{"compound": "orthorhombic Cu3YTe3", "space_group": "Pnnm", "method": "ML-DFT-r2SCAN", "polaron binding energy for electrons [meV]": 9}
{"compound": "tetragonal HTaO2", "space_group": "I41/amd", "method": "ML-DFT-r2SCAN", "polaron binding energy for electrons [meV]": 157}
{"compound": "orthorhombic SrSbAg2I", "space_group": "Cmcm", "method": "ML-DFT-r2SCAN", "polaron binding energy for electrons [meV]": 14}
{"compound": "cubic Ga6Sr4O12S", "space_group": "I-43m", "method": "ML-DFT-r2SCAN", "polaron binding energy for electrons [meV]": 116}
{"compound": "monoclinic LuTaO4 (lutetium tantalate)", "space_group": "P2/c", "method": "ML-DFT-r2SCAN", "polaron binding energy for electrons [meV]": 268}
{"compound": "Mg2Sn2AsP3", "space_group": "C2", "method": "ML-DFT-r2SCAN", "polaron binding energy for electrons [meV]": 7}
{"compound": "monoclinic AlGaFe2O6", "space_group": "C2/m", "method": "ML-DFT-r2SCAN", "polaron binding energy for electrons [meV]": 256}
{"compound": "CsZnScS3", "space_group": "Pnma", "method": "ML-r²SCAN+rVV10 and r²SCAN", "polaron binding energy for electrons [meV]": 98}
{"compound": "cubic Y3B5O12", "space_group": "Ia-3d", "method": "ML-DFT-r2SCAN", "polaron binding energy for electrons [meV]": 261}
{"compound": "rhombohedral ZnBe4S5", "space_group": "R3m", "method": "ML-DFT-r2SCAN", "polaron binding energy for electrons [meV]": 44}
{"compound": "tetragonal Mg2OTe", "space_group": "P4/nmm", "method": "ML-DFT-r2SCAN", "polaron binding energy for electrons [meV]": 52}
{"compound": "trigonal TeSO4", "space_group": "P-3", "method": "ML-DFT-r2SCAN", "polaron binding energy for electrons [meV]": 202}